(001)-oriented Zn₂BaSe₃ surface in No. 71, from the bulk band edges | ML-r²SCAN+rVV10 | electron affinity χ: 3.31 eV
Y₂Ba₂O₅ in No. 12, substitutional Zr on the Y site | ML-r²SCAN with HSE06 band edges (remark: further charges may be stable) | (+1/0) level's depth below the conduction band minimum: 0.04 eV